Approximate values from a learned model (not simulated directly)

1. GaO1.29N0.14 gate dielectric on Ge: ML-r2SCAN with hybrid band edges (remark: a learned potential made the glass; this method failed a lab check) conduction band offset (Ga1O1.29N0.14 relative to Ge) 0.25 eV
2. ScO1.09N0.27 gate dielectric on InP: ML-r2SCAN with hybrid band edges (remark: a learned potential made the glass; this method failed a lab check) conduction band offset (Sc1O1.09N0.27 relative to InP) 2.15 eV
3. LaO0.6N0.6 gate dielectric on ML MoTe2: ML-r2SCAN with hybrid band edges (remark: a learned potential made the glass; this method failed a lab check) conduction band offset (La1O0.6N0.6 relative to MoTe2) 1.54 eV
4. Ta0.9Al0.1O2.4 gate dielectric on ML MoSe2: ML-r2SCAN with hybrid band edges (remark: a learned potential made the glass; this method failed a lab check) conduction band offset (Ta0.9Al0.1O2.4 relative to MoSe2) 0.68 eV
5. Ge0.9Ca0.1O1.9 gate dielectric on 4H-SiC: ML-r2SCAN with hybrid band edges (remark: a learned potential made the glass; this method failed a lab check) conduction band offset (Ge0.9Ca0.1O1.9 relative to 4H-SiC) 0.00 eV
6. Dy0.9Ba0.1O1.45 gate dielectric on 4H-SiC: ML-r2SCAN with hybrid band edges (remark: a learned potential made the glass; this method failed a lab check; 4f levels left out) conduction band offset (Dy0.9Ba0.1O1.45 relative to 4H-SiC) -0.30 eV
7. Si0.6Ca0.4O1.6 gate dielectric on 4H-SiC: ML-r2SCAN with hybrid band edges (remark: a learned potential made the glass; this method failed a lab check) conduction band offset (Si0.6Ca0.4O1.6 relative to 4H-SiC) 1.94 eV
8. TiSiO4 gate dielectric on GaN: ML-r2SCAN with hybrid band edges (remark: a learned potential made the glass; this method failed a lab check) conduction band offset (TiSiO4 relative to GaN) 1.67 eV
9. In0.7Ta0.3O1.8 gate dielectric on 4H-SiC: ML-r2SCAN with hybrid band edges (remark: a learned potential made the glass; this method failed a lab check) conduction band offset (In0.7Ta0.3O1.8 relative to 4H-SiC) -1.39 eV
10. amorphous Ti0.7Hf0.3O2 on InAs: ML-r2SCAN with hybrid band edges (remark: a learned potential made the glass; this method failed a lab check) conduction band offset (Ti0.7Hf0.3O2 relative to InAs) 2.19 eV
11. Sn0.8B0.2O1.38N0.35 gate dielectric on ML WSe2: ML-r2SCAN with hybrid band edges (remark: a learned potential made the glass; this method failed a lab check) conduction band offset (Sn0.8B0.2O1.38N0.35 relative to WSe2) -0.66 eV
12. Co0.9Y0.1O1.5 gate dielectric on InGaAs2: ML-r2SCAN with hybrid band edges (remark: a learned potential made the glass; this method failed a lab check) conduction band offset (Co0.9Y0.1O1.5 relative to InGaAs2) 1.58 eV